LaZnCuSnAs₅ (space group #12), Cu–As exchange defect, charge: 0
functional: ML-r²SCAN
antisite pair formation energy (nearby sites): 1.40 eV